hexagonal SrAs(101̄0) covered by fcc copper(100), fit 2; ML-r²SCAN+rVV10 with HSE06 band edges (remark: this method failed a lab check); electron barrier: -0.04 eV
Fm-3m ScS(100) on I4/mmm Ca4Sb2O(001); ML-r²SCAN+rVV10 with HSE06 band edges (remark: this method failed a lab check); electron barrier: 0.23 eV
post-perovskite CaPtO₃(011) covered by α-Ga(100); ML-r²SCAN+rVV10 with HSE06 band edges (remark: this method failed a lab check); electron barrier: 1.53 eV
orthorhombic potassium peroxide (111) covered by cubic Mo₃Ga(100), fit 3; ML-r²SCAN+rVV10 with HSE06 band edges (remark: this method failed a lab check); electron barrier: 2.72 eV
cubic rubidium calcium fluoride (110) covered by hexagonal hafnium diboride (101̄1); ML-r²SCAN+rVV10 with HSE06 band edges (remark: this method failed a lab check); electron barrier: 2.37 eV
rhombohedral magnesium titanate (0001) covered by cubic SrHg(111); ML-r²SCAN+rVV10 with HSE06 band edges (remark: this method failed a lab check); electron barrier: 0.53 eV
hexagonal CaTa₄O₁₁(112̄2) covered by WC-type zirconium monotelluride (112̄0); ML-r²SCAN+rVV10 with HSE06 band edges (remark: this method failed a lab check); electron barrier: 0.63 eV
P63/mmc NiSb(10-10) on Ia-3 Gd2O3(110); ML-r²SCAN+rVV10 with HSE06 band edges (remark: this method failed a lab check; 4f levels left out); electron barrier: 2.27 eV
Fd-3m SrPd2(110) on I41/a BaWO4(101); ML-r²SCAN+rVV10 with HSE06 band edges (remark: this method failed a lab check); electron barrier: 0.97 eV
cubic scandium fluoride (110) covered by fcc silver(111), fit 3; ML-r²SCAN+rVV10 with HSE06 band edges (remark: this method failed a lab check); electron barrier: 1.60 eV
hexagonal tungsten diselenide (0001) covered by C15 PrMg₂(111); ML-r²SCAN+rVV10 with HSE06 band edges (remark: this method failed a lab check; 4f levels left out); electron barrier: 0.44 eV
tetragonal lanthanum copper oxysulfide (001) covered by titanium disilicide (010) (Cmcm); ML-r²SCAN+rVV10 with HSE06 band edges (remark: this method failed a lab check); electron barrier: 1.47 eV
tetragonal XeIF₇(112) covered by rhombohedral arsenic(0001); ML-r²SCAN+rVV10 with HSE06 band edges (remark: this method failed a lab check); electron barrier: 0.58 eV
trigonal beryllium fluoride (101̄0) covered by cubic tantalum nitride (100); ML-r²SCAN+rVV10 with HSE06 band edges (remark: this method failed a lab check); electron barrier: 3.11 eV
cubic barium magnesium tungstate (100) covered by hexagonal hafnium(101̄1), fit 2; ML-r²SCAN+rVV10 with HSE06 band edges (remark: this method failed a lab check); electron barrier: 0.37 eV
ferroelectric orthorhombic hafnium oxide (100) covered by monoclinic hafnium tritelluride (001); ML-r²SCAN+rVV10 with HSE06 band edges (remark: this method failed a lab check); electron barrier: 2.84 eV
monoclinic Ga₄GeO₈(001) covered by cubic lutetium monosulfide (100); ML-r²SCAN+rVV10 with HSE06 band edges (remark: this method failed a lab check); electron barrier: 0.15 eV
cubic barium stannate (100) covered by cubic TiRu(110), fit 2; ML-r²SCAN+rVV10 with HSE06 band edges (remark: this method failed a lab check); electron barrier: -0.70 eV
cubic boron phosphide (110) covered by anti-ThCr2Si2-type La₂BiO₂(103); ML-r²SCAN+rVV10 with HSE06 band edges (remark: this method failed a lab check); electron barrier: 1.17 eV
Fm-3m TiN(100) on C2/c Li3TaO4(010); ML-r²SCAN+rVV10 with HSE06 band edges (remark: this method failed a lab check); electron barrier: 1.07 eV
zircon-type calcium chromate (100) covered by titanium disilicide (010) (Cmcm); ML-r²SCAN+rVV10 with HSE06 band edges (remark: this method failed a lab check); electron barrier: 0.24 eV
tetragonal thallium indium diselenide (110) covered by cubic zirconium dodecaboride (100); ML-r²SCAN+rVV10 with HSE06 band edges (remark: this method failed a lab check); electron barrier: -0.04 eV
orthorhombic InGaN₂(010) [wurtzite (10-10)] covered by bcc cesium(110); ML-r²SCAN+rVV10 with HSE06 band edges (remark: this method failed a lab check); electron barrier: -0.02 eV
rhombohedral IGZO(112̄0) covered by tetragonal Ir₃Si(001); ML-r²SCAN+rVV10 with HSE06 band edges (remark: this method failed a lab check); electron barrier: 0.24 eV
tetragonal Ca₄As₂O(001) covered by cubic iron(100); ML-r²SCAN+rVV10 with HSE06 band edges (remark: this method failed a lab check); electron barrier: 0.18 eV
tetragonal CdZnTe₂(112) [zincblende (110)] covered by rock-salt terbium arsenide (100); ML-r²SCAN+rVV10 with HSE06 band edges (remark: this method failed a lab check; 4f levels left out); electron barrier: 0.88 eV
cubic cesium hydride (100) covered by cubic titanium nitride (100), fit 2; ML-r²SCAN+rVV10 with HSE06 band edges (remark: this method failed a lab check); electron barrier: 0.26 eV
P6/mmm YSi2(11-20) on P42/mnm GeO2(100); ML-r²SCAN+rVV10 with HSE06 band edges (remark: this method failed a lab check); electron barrier: -0.11 eV
P63/mmc VP(10-10) on Pmmm KAuO2(010); ML-r²SCAN+rVV10 with HSE06 band edges (remark: this method failed a lab check); electron barrier: 1.92 eV
tetragonal Ga₂AsP(100) [zincblende (110)] covered by tetragonal VNi₃(101); ML-r²SCAN+rVV10 with HSE06 band edges (remark: this method failed a lab check); electron barrier: 1.03 eV
monoclinic lutetium niobate (110) covered by tetragonal molybdenum disilicide (001); ML-r²SCAN+rVV10 with HSE06 band edges (remark: this method failed a lab check); electron barrier: 1.40 eV
pyrochlore lutetium stannate (110) covered by fcc silver(100); ML-r²SCAN+rVV10 with HSE06 band edges (remark: this method failed a lab check); electron barrier: 1.49 eV